Surrogate-model predictions for materials that may not exist.

We ran ML-r²SCAN+rVV10 shifted to the HSE06 gap on C11H14AuCl4NOV (P-1) and found that its energy at which direct absorption first reaches 1 per micrometre is 3.1 eV. We ran ML-r²SCAN+rVV10 shifted to the HSE06 gap on C14H15BrN2O4 (P21) and found that its energy at which direct absorption first reaches 1 per micrometre is 4.3 eV. When C2H2Cl4O3 (P21/c) is calculated with ML-r²SCAN+rVV10 shifted to the HSE06 gap, the energy at which direct absorption first reaches 1 per micrometre is 6.0 eV. When SbVAs2O8 (C2/m) is calculated with ML-r²SCAN+U shifted to the HSE06 gap, the energy at which direct absorption first reaches 1 per micrometre is 3.2 eV. When ZrLi2Cl6 (P21/c) is calculated with ML-r²SCAN shifted to the HSE06 gap with spin–orbit coupling, the energy at which direct absorption first reaches 1 per micrometre is 4.6 eV. When Ni2CdMgBr4Cl4 (P21) is calculated with ML-r²SCAN shifted to the HSE06 gap, the energy at which direct absorption first reaches 1 per micrometre is 3.9 eV. We ran ML-r²SCAN+rVV10 shifted to the HSE06 gap on Sr3P2As4 (P21/c) and found that its energy at which direct absorption first reaches 1 per micrometre is 1.8 eV. When B18H19BrO2 (P21) is calculated with ML-r²SCAN+rVV10 shifted to the HSE06 gap, the energy at which direct absorption first reaches 1 per micrometre is 5.0 eV. When CsNa2BiCl6 (R3) is calculated with ML-r²SCAN+rVV10 shifted to the HSE06 gap, the energy at which direct absorption first reaches 1 per micrometre is 5.0 eV. We ran ML-r²SCAN+rVV10 shifted to the HSE06 gap on SbAuSe2 (R-3m) and found that its energy at which direct absorption first reaches 1 per micrometre is 1.9 eV. We ran ML-r²SCAN+rVV10 shifted to the HSE06 gap on ScGdRb2SeS3 (P21) and found that its energy at which direct absorption first reaches 1 per micrometre is 3.3 eV. When UKOTe2 (P21/m) is calculated with ML-r²SCAN+rVV10 shifted to the HSE06 gap, the energy at which direct absorption first reaches 1 per micrometre is 1.7 eV.